# Learned estimates of DFT results for materials that may not exist (not simulated directly)

With an ML model of a learned potential, we obtain for silicon scandium oxide glass (Si0.65Sc0.35O1.825) a ρ of 2.65 g/cc.

Calculations on (Si0.69Ti0.31)O2 glass with an ML model of a learned potential yield a ρ of 2.55 g/cc.

With an ML model of a learned potential, we obtain for silicon titanium yttrium oxide glass (Si0.42Ti0.3Y0.28O1.86) a ρ of 3.67 g/cc.

Calculations on Si-S-Ge-Sb glass (32 at.% S, 26 at.% Ge and 8 at.% Sb, balance Si) with an ML model of a learned potential yield a ρ of 3.36 g/cc.

With an ML model of a learned potential, we obtain for tantalum scandium silicon oxide glass (Ta0.39Sc0.32Si0.29O2.035) a ρ of 4.91 g/cc.

With an ML model of a learned potential, we obtain for silicon aluminum scandium magnesium oxide glass (Si0.56Al0.27Sc0.09Mg0.08O1.74) a ρ of 2.51 g/cc.

Calculations on S-Ge-As glass (39 at.% Ge and 11 at.% As, balance S) with an ML model of a learned potential yield a ρ of 3.43 g/cc.

Calculations on amorphous As86Y8Ta6 oxide with an ML model of a learned potential yield a ρ of 3.92 g/cc.

With an ML model of a learned potential, we obtain for As-S-Te glass (26 at.% S and 5 at.% Te, balance As) a ρ of 3.98 g/cc.

Calculations on amorphous As87Al13 oxide with an ML model of a learned potential yield a ρ of 3.40 g/cc.

Calculations on Se-Te-Sb-Ge glass (29 at.% Te, 24 at.% Sb and 9 at.% Ge, balance Se) with an ML model of a learned potential yield a ρ of 5.18 g/cc.

With an ML model of a learned potential, we obtain for Sb-S-Ga-As glass (28 at.% S, 14 at.% Ga and 12 at.% As, balance Sb) a ρ of 5.05 g/cc.

With an ML model of a learned potential, we obtain for S-Se-Sb-Si glass (29 at.% Se, 24 at.% Sb and 10 at.% Si, balance S) a ρ of 3.79 g/cc.

Calculations on amorphous V61Si27Y12 oxynitride with 29% N with an ML model of a learned potential yield a ρ of 4.11 g/cc.

With an ML model of a learned potential, we obtain for silicon tantalum lanthanum oxide glass (Si0.42Ta0.29La0.29O2) a ρ of 5.16 g/cc.

With an ML model of a learned potential, we obtain for Te-Ge glass (24 at.% Ge, balance Te) a ρ of 5.34 g/cc.

With an ML model of a learned potential, we obtain for amorphous Mg36La36As28 oxide a ρ of 4.80 g/cc.

With an ML model of a learned potential, we obtain for amorphous Ge12Si4Te84 a ρ of 5.37 g/cc.

With an ML model of a learned potential, we obtain for amorphous Ge37Si18Se45 a ρ of 4.07 g/cc.

Calculations on SiSrAlON glass (25.1 at.% Si, 8.4 at.% Sr, 6.4 at.% Al, 43.9 at.% O and 16.2 at.% N) with an ML model of a learned potential yield a ρ of 3.08 g/cc.

With an ML model of a learned potential, we obtain for Si-Se-Te-Sb glass (27 at.% Se, 18 at.% Te and 10 at.% Sb, balance Si) a ρ of 3.90 g/cc.

With an ML model of a learned potential, we obtain for Te-Ga-Ge glass (22 at.% Ga and 7 at.% Ge, balance Te) a ρ of 5.31 g/cc.

With an ML model of a learned potential, we obtain for Si-La-O glass (cation ratio Si:La = 77:23) a ρ of 3.17 g/cc.

With an ML model of a learned potential, we obtain for S-Si glass (23 at.% Si, balance S) a ρ of 1.79 g/cc.

With an ML model of a learned potential, we obtain for silicon magnesium tantalum titanium oxide glass (Si0.62Mg0.25Ta0.08Ti0.05O1.79) a ρ of 2.90 g/cc.

Calculations on S-As-Ge-Se glass (34 at.% As, 18 at.% Ge and 8 at.% Se, balance S) with an ML model of a learned potential yield a ρ of 3.41 g/cc.

With an ML model of a learned potential, we obtain for Se-Sb-Si-S glass (15 at.% Sb, 11 at.% Si and 11 at.% S, balance Se) a ρ of 4.06 g/cc.

With an ML model of a learned potential, we obtain for amorphous Ge39Al36Y25 oxide a ρ of 3.88 g/cc.

Calculations on 68.4SiO₂–24.6MgO–7Sc₂O₃ glass (mol%) with an ML model of a learned potential yield a ρ of 2.55 g/cc.

With an ML model of a learned potential, we obtain for AlSiON glass (27.2 at.% Al, 13.4 at.% Si, 43.4 at.% O and 16.1 at.% N) a ρ of 2.85 g/cc.

With an ML model of a learned potential, we obtain for amorphous Ge28As15Ga12Te45 a ρ of 5.19 g/cc.

Calculations on amorphous Al65Si23Sc12 oxide with an ML model of a learned potential yield a ρ of 2.85 g/cc.